The numbers that follow are not calculations or measurements: all are machine-learned estimates of what the specified method would give. Some random noise has been added.

ML-estimated r²SCAN predicts the bulk-to-interface transfer energy (dopant energy at the best interface site minus that in the semiconductor) for the scandium interstitial at the MoNi4/Si(111) interface (remark: an idealized interface) to be about -4.0 eV.
[ML-estimated r²SCAN] The segregation energy per dopant atom for gallium on the Ge sublattice at the interface between Yb3Ge5 and Ge(111) (remark: an idealized interface) is about 0.0 eV.
We consider the Ag/Ge(110) interface with substitutional aluminum on the Ge site (remark: an idealized interface), for which the ML-estimated r²SCAN segregation energy (energy change on moving the dopant from inside the semiconductor to its most stable interface site) is -0.4 eV.
In this work, the interfacial segregation energy for the fluorine interstitial at the plane of contact between LaGe and Si(110) (remark: an idealized interface) at the ML-estimated r²SCAN level is -2.87 eV.
If ML-estimated r²SCAN is used for WGe2 (MoSi2 type) on Si(110) with a single chlorine interstitial at the interface (remark: an idealized interface), the resulting minimum segregation energy (interface minus semiconductor interior, at the most favourable site) is about -3.5 eV.
The entry for a single niobium interstitial at the Au2Ga (relaxed from COD 1510410)/Si(100) interface (remark: an idealized interface) records the ML-estimated r²SCAN bulk-to-interface transfer energy (dopant energy at the best interface site minus that in the semiconductor) as -2.02 eV.
Next is boron at an interstitial site at an interface site in the Gd3Si5/SiGe(110) stack (remark: an idealized interface), where ML-estimated r²SCAN puts the interface segregation energy at -4.2 eV.
Going by ML-estimated r²SCAN, the interface segregation energy (lowest-energy interface site minus semiconductor bulk site) for the Lu0.8Ti0.2O1.6/Si(100) heterointerface hosting the silver interstitial (remark: an idealized interface; a learned potential made the glass) should be -0.9 eV.
The ML-estimated r²SCAN result for the segregation energy (best interface site versus semiconductor bulk, negative values favour pile-up) of sulfur at an interstitial site at the interface of Zr3In on Si(100) (remark: an idealized interface) is -3.7 eV.
Evaluating the interfacial dopant segregation energy for nitrogen on the Si sublattice at the interface of Sr5Si3 (relaxed from COD 8101453) on SiGe(100) (remark: an idealized interface) with ML-estimated r²SCAN gives -3.4 eV.
Based on ML-estimated r²SCAN, the dopant segregation energy (positive if the dopant prefers the semiconductor interior to every interface site) for one carbon atom in an interstitial position at the interface that Ge(110) forms with Li (remark: an idealized interface) is estimated at -2.7 eV.
Q: What is the ML-estimated r²SCAN segregation energy (minimum dopant energy over interface sites minus its energy within the semiconductor) for the Ta0.7La0.3O2.2/Si(100) heterointerface hosting one iron atom in an interstitial position (remark: an idealized interface; a learned potential made the glass)? A: -0.5 eV.
The value we adopt for the ML-estimated r²SCAN best-site segregation energy (interface minus semiconductor interior) of an extra vanadium atom between lattice sites placed at the Re-on-Si(110) interface (remark: an idealized interface) is about -2.5 eV.
The ML-estimated r²SCAN interface segregation energy (lowest-energy interface site minus semiconductor bulk site) for an extra zinc atom between lattice sites where ScCo meets Si(110) (remark: an idealized interface) is about -2.4 eV.
